Surrogate-model predictions

1. monoclinic ZrO2 [P21/c], Hf on Zr's site next to interstitial Fe: ML-predicted HSE (remark: shallow levels aren't counted) (3+/2+) thermodynamic transition level above the valence band edge 1.66 eV
2. diamond-cubic Ge [Fd-3m], V_Ge-Cr_i associate: ML-predicted HSE binding energy ((V_Ge-Cr_i)^× formed from V_Ge′ + Cr_i^•, positive if bound) 2.36 eV
3. 2H-WS2, Ti_W-O_i associate: ML-estimated HSE binding energy ((Ti_W-O_i)^× formed from Ti_W^× + O_i^×, positive if bound) 0.68 eV
4. anatase TiO2 [I41/amd], Li on Ti's site next to interstitial Fe: ML-HSE binding energy ((Li_Ti-Fe_i)^•• formed from Li_Ti′ + Fe_i^•••, positive if bound) 1.33 eV